film of a-Zr0.8Er0.2O1.9 on 4H-SiC by ML-r2SCAN with hybrid band edges (remark: a learned potential made the glass; this method failed a lab check; 4f levels left out) → E_c(Zr0.8Er0.2O1.9) - E_c(4H-SiC) 0.30 eV